These calculated values have been blurred a little, so none is exact

wurtzite gallium nitride, beryllium replacing gallium adjacent to the gallium vacancy (Be$_{Ga}$–V$_{Ga}$) / approximate HSE06 hybrid DFT (remark: Be_Ga–v_Ga can rearrange into a lower defect) / complex binding energy ((Be$_{Ga}$–V$_{Ga}$)$^{-1}$ formed from Be$_{Ga}^{-1}$ + V$_{Ga}^{0}$, positive means attraction): 0.15 eV
cubic carbon (C) (Fd$\bar{3}$m, No. 227), potassium hopping between interstitial positions, diamond-cubic, 1+ charge state / approximate r2SCAN meta-GGA / three-dimensional migration energy: 2.13 eV
α-alumina (R$\bar{3}$c, No. 167), carbon replacing oxygen adjacent to calcium replacing aluminum (C$_{O}$–Ca$_{Al}$) / approximate HSE06 hybrid DFT (remark: the host may rearrange around C_O–Ca_Al(+2)) / (+2/+1) charge transition level above the VBM: 2.58 eV
4H-silicon carbide, boron replacing silicon adjacent to the carbon vacancy (B$_{Si}$–V$_{C}$) / approximate HSE06 hybrid DFT / acceptor ionization energy (0/-1): 2.84 eV